Output of a DFT surrogate for real and hypothetical materials.

With ML-r2SCAN meta-GGA, we obtain for InSe3(010) surface in P1 (from the bulk band edges) an ionization energy of 5.48 eV.

Calculations on a sodium interstitial defect in BeAl4S7 in C2/m with an ML model of the study of a defect (r²SCAN+rVV10, against HSE06's band edges) (remark: further charges may be stable) yield a defect's formation energy in mid-gap, under the growth that favours it of 0.57 eV.

Calculations on a single Ba ↔ Cu site swap in Ba3ZrCu6WSe13 in Cmc21 (charge: 0) with ML-r²SCAN+rVV10 yield an energy to exchange two nearby atoms of 2.35 eV.

With ML-r²SCAN+rVV10, we obtain for a body-centered cubic Nb(110)/cubic InP(111)A stack, coincidence cell 2 (remark: this method failed a lab check) a work of separation of 3.01 J/m².

With ML-r²SCAN+D3, we obtain for a-Ge4As56Te31Se9 (remark: a learned potential made the glass) an estimated gap without tail states of 1.16 eV.

Calculations on K2HgNpS4 in P2/m with ML-r²SCAN+rVV10 yield a mean electron mass of 6.4 m_e.

Calculations on P63/mmc Ru(10-10) on Pbam Bi2Al4O9(010) with ML-r²SCAN+rVV10 with HSE06 band edges (remark: this method failed a lab check) yield an electron barrier of 1.23 eV.

With ML-r2SCAN meta-GGA, we obtain for amorphous HfSiO4 with a Ba3Ti overlayer, with 4.5 interfacial O atoms per nm² (remark: a learned potential made the glass) a unrelaxed work of separation of 2.53 J/m².

With ML-r²SCAN with HSE06 band edges, we obtain for interstitial Y in YPO4 in P-4m2 (remark: further charges may be stable) a transition level above valence band (+1/0) of 5.80 eV.

With ML-r2SCAN meta-GGA, we obtain for pyrite-type palladium diantimonide an energy of formation of -0.31 eV/atom.

With ML-r²SCAN+D4, we obtain for Bi2SnS4 in R-3m an estimated band gap of 0.82 eV.

With ML-r2SCAN meta-GGA, we obtain for Hf3Rh2PdGa3 in P-62m a shear modulus of 69 GPa.

Calculations on Al3Sc(111) on Nb2C(0001) (anti-CdI2 structure) with ML-r²SCAN+rVV10 (remark: this method failed a lab check) yield a work of separation of 3.92 J/m².

With ML-r2SCAN meta-GGA, we obtain for the (103) surface of FeU2Ga3 in P4/mmm an adsorption energy of H by r2SCAN of -0.54 eV.

With ML-r²SCAN+rVV10, we obtain for amorphous 51.6ZrO2·9.9In2O3·19.8SnO2·18.7ZnO (remark: a learned potential made the glass) a density of 5.94 g/cm³.

With ML-HSE06 hybrid DFT, we obtain for AgSnF6(01-12) surface in R-3 (from the bulk band edges) an ionization energy of 10.37 eV.

Calculations on W on Ta's site in AgTaO3 in R-3c with ML-HSE06 hybrid DFT (remark: further charges may be stable) yield a transition level above valence band (+1/0) of 2.86 eV.

With ML-r²SCAN+rVV10 with HSE06 band edges, we obtain for SnSe(100) [Pnma] covered by rhombohedral RbLuS2(0001) a valence offset (film less substrate) of 0.75 eV.

Calculations on a-La0.53Si0.35Al0.12O1.482N0.129 with ML-HSE06 hybrid DFT (remark: a learned potential made the glass) yield an estimated gap with tail states of 4.84 eV.

Calculations on Sr2CaTi3N6(001) surface in P-1 with ML-r2SCAN meta-GGA yield a surface energy of 1.11 J/m2.

Calculations on Ba2La2MgZr3O12 in P1 with ML-r2SCAN meta-GGA yield a static permittivity of 40.0.

With ML-r²SCAN+rVV10, we obtain for C10H12N4O2SZn in P-1 an estimated band gap of 2.68 eV.

With ML-r2SCAN meta-GGA, we obtain for Zr3IrCr5(11-21) surface in P63/mcm a surface energy of 2.18 J/m2.

With ML-r²SCAN+rVV10, we obtain for amorphous Si88Mo12 oxide (remark: a learned potential made the glass) a formation energy of -2.89 eV/atom.

Calculations on an isolated Zn impurity in nickel (Ni) in P63/mmc with ML-r2SCAN meta-GGA yield a heat of solution from its element of -0.39 eV.

Calculations on NiAu2Y3In3 in P-62m with ML-GGA-PBEsol yield a bulk modulus of 97 GPa.

Calculations on the Ag(001)/Si2N2O(110) interface with ML-r²SCAN+rVV10 (remark: this method failed a lab check) yield a work of separation of 1.22 J/m².

With ML-r2SCAN meta-GGA, we obtain for amorphous Al2O3 with a Ti3Sr overlayer (remark: a learned potential made the glass; this method failed a lab check) an effective work function of 3.22 eV.

With ML-r2SCAN meta-GGA, we obtain for LiZrNbO5 in Cmc21 a static permittivity of 17.1.

Calculations on the Sr0.5Pb0.5Zr0.25Ti0.75O3/AgNbO3 heterojunction, (001) orientation, at the in-plane lattice constant of SrZr0.5Ti0.5O3 with an ML model of a dielectric-dependent hybrid with spin–orbit coupling (remark: this method failed a lab check) yield an electron barrier from the first layer into the second of -0.56 eV.

With ML-HSE06 hybrid DFT, we obtain for Ru6Al5Zn in Immm an estimated band gap of 0.00 eV.

With ML-r2SCAN meta-GGA, we obtain for CaAg2SnS4 in P-42m (300 K) an isotopically pure lattice thermal conductivity of 0.67 W/(m K).